The following values are all machine-learning estimates of the named functional's results, rather than calculations or measurements. Some random noise has been added.

In this work, the complex binding energy (> 0 is attractive) for neutral defects for an interstitial C atom complexed with a Hf atom occupying a Ge lattice site in zinc-blende Si0.5Ge0.5 (an ordered alloy) at the ML-estimated hybrid DFT (HSE06) level is 2.0 eV.
According to ML-estimated DFT (r2SCAN), the interfacial segregation energy for C occupying one Si site sitting between the LaRh₃ film and the Si (111) surface (remark: an idealized interface) equals -0.9 eV.
The table lists the ML-estimated DFT (r2SCAN) best-site segregation energy (interface minus semiconductor interior) for the B-on-Si substitution where RhSn₂ meets Si (001) (remark: an idealized interface) as -0.6 eV.
Applied to Bi on F's site next to interstitial Ta in CaF2 (Fm-3m), ML-estimated hybrid DFT (HSE06) gives the pairing energy (isolated defects minus complex) for neutral pair from neutral constituents as 4.7 eV.
Evaluating the segregation energy per atom (most stable interface position minus a position inside the semiconductor) for an interface between amorphous Nb₀.₉Ti₀.₁O₂.₄₅ and SiGe (001) containing the Pt interstitial (remark: an idealized interface; a learned potential made the glass) with ML-estimated DFT (r2SCAN) gives about -1.0 eV.
The entry for Al on B's site next to P on B's site in h-BN (P63/mmc) records the ML-estimated hybrid DFT (HSE06) Eb (neutral pair from neutral constituents, positive means attraction) as 1.76 eV.
With ML-estimated DFT (r2SCAN), the interfacial segregation energy (energy at the preferred interface site, taking the semiconductor interior as zero) for substitutional N sitting between the Hf₅Ge₃ film and the Si (110) surface (remark: an idealized interface) is -3.69 eV.
With exchange and correlation described by ML-estimated r²SCAN+rVV10, the relaxed separation work for an interface holding 8.3 atoms of H per square nanometre between Pb (001) and rock salt-structured TaN (110) (remark: this method has passed no lab check, and failed one on pairs that react) is 0.66 J/m^2.
Estimated dopant segregation energy (positive if the dopant prefers the semiconductor interior to every interface site) for an interface between Re and Si (110) containing Pd at an interstitial site (remark: an idealized interface) (ML-estimated DFT (r2SCAN)): -1.7 eV.
We report the ML-estimated hybrid DFT (HSE06) E_b (neutral pair from neutral constituents, energy cost of separating the pair) for the Mg(Cu)–Te(O) pair in cuprite copper(I) oxide as about -0.24 eV.
In the ML-estimated hybrid DFT (HSE06) description of a S_N-Na_Al pair in wurtzite aluminum nitride (P6₃mc, No. 186), the binding energy (neutral pair from neutral constituents, energy cost of separating the pair) is 4.81 eV.
This section concerns the In (101)/LiNbO₃ (112̄0) interface with B at an areal density of 11.6 nm^-2 (remark: not checked against measurements), whose work of separation after relaxation in ML-estimated DFT (r2SCAN) is about 0.27 J/m^2.
For a system consisting of Ta (110) bonded to TiO2-terminated SrTiO₃ (001) with Cl at 0.15 monolayer coverage in between (remark: this method failed a lab check: a work of adhesion's change between two substrates), the ML-estimated r²SCAN+rVV10 relaxed film-substrate work of separation is 1.1 J/m^2.
The predicted segregation energy (energy change on moving the dopant from inside the semiconductor to its most stable interface site) for the Sr/Ge (111) interface with the Sb-on-Ge substitution (remark: an idealized interface), using ML-estimated DFT (r2SCAN), is -1.4 eV.
Q: What is the ML-estimated DFT (r2SCAN) minimum segregation energy (interface minus semiconductor interior, at the most favourable site) for substitutional C placed at the ZrSi₂-on-Ge (111) interface (remark: an idealized interface)? A: about -1.39 eV.
Result for the Pd$_{\mathrm{i}}$–O$_{\mathrm{Ge}}$ complex in zinc-blende Si$_{0.5}$Ge$_{0.5}$ (F-43m, ordered alloy), ML-estimated hybrid DFT (HSE06) level, pairing energy (neutral pair from neutral constituents, isolated defects minus complex): about 1.81 eV.
Next is Ge on a host lattice site at the interface that Si (110) forms with HfW₂ (remark: an idealized interface), where ML-estimated DFT (r2SCAN) puts the interface segregation energy (lowest-energy interface site minus semiconductor bulk site) at 0.2 eV.
